| Compound | Symmetry | Functional | Result |
|---|---|---|---|
| tetragonal La2Ru4ZnAs3 | P-4m2, #115 | ML-r²SCAN | mean atomic volume 18 Å³ per atom |
| tetragonal Pd2In3 | I4/mmm, #139 | ML-r²SCAN | universal anisotropic index 0.4 |